Estimates only: a machine-learned model predicted what each named method would give, and no value below is a calculation or measurement. Some random noise has been added.

The binding energy (positive if they attract) (between neutral defects) that ML-estimated DFT-HSE06 assigns to a vacancy of Ge next to Zn on Si's site in zinc-blende SiGe (F-43m, an ordered alloy) is 0.8 eV.
For reference, the ML-estimated DFT-HSE06 binding energy (positive if they attract) (between neutral defects) for a Co–Zn defect pair (Co<sub>i</sub>–Zn<sub>i</sub>) in zinc-blende Si<sub>0.5</sub>Ge<sub>0.5</sub> (ordered alloy) is 1.37 eV.
Turning to Pt on Ge's site next to Si on Ge's site in diamond-cubic Ge (Fd-3m), the ML-estimated DFT-HSE06 binding energy (positive if they attract) (between neutral defects) amounts to 0.5 eV.
System: the ZnBV cluster in diamond cubic silicon (#227); functional: ML-estimated DFT-HSE06; total binding energy (fully separated minus clustered, neutral charge states throughout): 2.6 eV.
The ML-estimated DFT-HSE06 number for the association energy for neutral defects (positive means attraction) of a complex of Si-site Sc and Si-site O in zincblende Si0.5Ge0.5 (atomically ordered alloy) is 2.1 eV.
The E_bind for neutral pair from neutral constituents (isolated defects minus complex) for interstitial sulfur complexed with a cadmium dopant on a germanium site in zinc-blende Si0.5Ge0.5 (an ordered alloy), according to ML-estimated DFT-HSE06, is 1.12 eV.
Estimated interstitial trapping energy (energy before capture minus energy after, neutral charge states throughout) for a monovacancy with one Al substituted in its first shell in α-Ge with an extra Hf atom between lattice sites attached (ML-estimated DFT-HSE06): 2.4 eV.
Using ML-estimated DFT-HSE06, we find that the total binding energy for a complex of one vacancy and one Zn and three Ga on adjoining lattice sites in diamond cubic elemental silicon (remark: all defects neutral) is 5.6 eV.
Modelling Si-I containing a single Cr interstitial attached to the dopant-decorated vacancy PV with ML-estimated DFT-HSE06, one finds that the interstitial binding energy (relative to the existing neutral cluster and a distant neutral interstitial, positive if bound) is 3.2 eV.
For reference, the ML-estimated DFT-HSE06 interstitial detachment energy (cost of moving the added interstitial far from the cluster, all species neutral) for an extra Nb atom between lattice sites trapped by a vacancy with two Zn on neighbouring lattice sites in diamond cubic Si (Fd-3m) is 2.27 eV.
Property: total binding energy (energy released on assembling the neutral cluster from isolated neutral defects); system: a single AlB3V defect in α-germanium; ML-estimated DFT-HSE06 value: about 0.20 eV.
For a system consisting of the complex formed by the manganese interstitial and a tantalum dopant on a germanium site in zinc-blende Si0.5Ge0.5 (F-43m, an ordered alloy), the ML-estimated DFT-HSE06 complex binding energy (positive if bound) for neutral pair from neutral constituents is 0.9 eV.
Result for the Mo<sub>i</sub>–Sr<sub>Ge</sub> complex in diamond-cubic germanium (Fd-3m, #227), ML-estimated DFT-HSE06 level, binding energy of the complex (energy cost of separating the pair) for neutral pair from neutral constituents: 2.2 eV.
Using ML-estimated DFT-HSE06, we find that the binding energy (positive if bound) for neutral pair from neutral constituents for a defect pair of a Co interstitial defect and a W interstitial defect (Coᵢ–Wᵢ) in diamond-cubic Ge is 1.47 eV.
[ML-estimated DFT-HSE06] The interstitial binding energy (relative to the existing neutral cluster and a distant neutral interstitial, positive if bound) for the defect in diamond-cubic Ge (Fd-3m) made by adding the Ti interstitial to a complex of one vacancy and two Mg on adjoining lattice sites is 2.2 eV.
